Output of a DFT surrogate (not first-principles results)

| compound | space group | system | theory | remark | result |
|---|---|---|---|---|---|
| junction between AlGaAs (18.75% Al) and GaP on GaAs(001) | - | - | ML-HSE06+SOC | this method failed a lab check | CBO (GaP − Al0.1875Ga0.8125As) -0.11 eV |
| AgNbN2 | R-3m | (10-14) surface | ML-DFT-r2SCAN | - | IP 4.99 eV |